# Neural-network predictions for possibly hypothetical materials (not calculations)

We ran ML-r2SCAN on Mn$_2$Pd$_4$SbSn [R$\bar{3}$m] and found that its bulk-to-shear modulus ratio is 5.2.
We ran ML-r2SCAN+rVV10 on a Na (110)/Si-terminated La$_2$SiO$_5$ (010) (X1 oxyorthosilicate type) stack and found that its interfacial distance is 1.7 Å.